According to ML-DFT-HSE06, Al2MoO6(10-10) (P-31m, no. 162) (from the bulk band edges) has an ionisation energy of 7.3 eV.
According to ML-r²SCAN+rVV10 with HSE06 band edges, P-31m SrSb2O6(10-12) on R-3m RbTbS2(0001) (remark: 4f levels left out) has a ΔE_v (film relative to the substrate) of -4.2 eV.
According to ML-DFT-r2SCAN, Li5TlO4 (P4_2/nmc, no. 137) has a hole effective mass m_h* of 2.8 m_e.
According to ML-DFT-r2SCAN, the (20-1) surface of Zr2NbN (C2/m) has a γ_surf of 1.9 J/m².
According to ML-DFT-r2SCAN, Na3MgBe2P3 (I4mm, no. 107) has an enthalpy of formation of -0.6 eV/atom.
At the ML-r²SCAN+rVV10 level, K8Cd2Ga2P4S19 (P-1, no. 2) shows a hole effective mass m_h* of 5 m_e.
According to ML-r²SCAN+rVV10, averaged at 300 K, Rb2PaSnTe4 (P2/m, no. 10) has an average hole effective mass of 1.8 m_e.
According to ML-DFT-r2SCAN, Mg14GaB (Amm2, no. 38) has an enthalpy of formation of 0.0 eV/atom.
According to ML-DFT-r2SCAN, amorphous Si90Sc10 oxynitride with 36% N (remark: a learned potential made the glass) has a predicted bandgap with tail states of 3.2 eV.
According to ML-r²SCAN with hybrid band edges, a Si channel with an Al0.6Zr0.4O1.7 dielectric (remark: a learned potential made the glass; this method failed a lab check) has a ΔE_c (barrier for electrons) of 1.4 eV.
At the ML-HSE06 with spin–orbit coupling level, Si0.875Sn0.125/AlAs0.6875Sb0.3125 on GaAs0.125Sb0.875(001) (remark: this method failed a lab check) shows a ΔE_v (first layer relative to the second layer) of 0.3 eV.
At the ML-r²SCAN+rVV10 level, KNaIrTe2 (Cmc2_1, no. 36) shows a bulk elastic modulus of 30 GPa.
According to an ML model of the study of a defect (r²SCAN, against HSE06's band edges), interstitial Br in Zn3PtO5 (Pmma) (remark: further charges may be stable) has a mid-gap defect formation energy in the most favourable chemical-potential limit of 5.9 eV.
According to ML-DFT-r2SCAN, Ca2LaLi (P4mm) has a predicted band-gap energy of 0.0 eV.
At the ML-r²SCAN with HSE06 band edges level, the HfSn/c-BN (110) metal-semiconductor junction (remark: this method failed a lab check) shows a barrier height Φ_Bn of 3.1 eV.
According to ML-r²SCAN+rVV10, Tl5Br2F3 (C2/m) has a hole effective mass m_h* of 0.9 m_e.